# Neural-network predictions for real and hypothetical materials

Q: What does ML-r²SCAN give for Ca as a dilute alloying solute in hexagonal lanthanum metal [P6$_3$/mmc]?
A: The enthalpy of solution from the pure element is 0.17 eV.

Task: estimate the ML-r2SCAN+rVV10 result for triclinic Li$_3$NaO$_9$P$_4$Se$_3$ [P$\bar{1}$].
Answer: r2SCAN-BTE orientationally averaged lattice thermal conductivity at 300 K in the isotopically pure limit 1.37 W m-1 K-1